Values estimated by a neural network for materials that may not exist

| Compound | Symmetry | System | Method | Remark | Result |
|---|---|---|---|---|---|
| Rh2LaSbAs | P4/nmm | - | ML-r²SCAN | - | energy of formation -1.02 eV per atom |
| VSe2Br2 homobilayer | - | - | ML-r2SCAN+rVV10 | this method failed a lab check | work of separation 0.229 J/m² |
| ordered K1.8Rb1.2CuO2 | R-3 | - | ML-r²SCAN | - | mean electron mass 0.75 electron masses |
| Sr2BaSb2 | P-3m1 | point defect La_Ba | ML-r2SCAN+rVV10 with HSE06 band edges | further charges may be stable | transition level above valence band (+1/0) 1.70 eV |